amorphous Si73P20Mo7 oxynitride with 50% N by ML-r²SCAN with HSE06's shift (remark: a learned potential made the glass; this method failed a lab check) → predicted Tauc gap 3.83 eV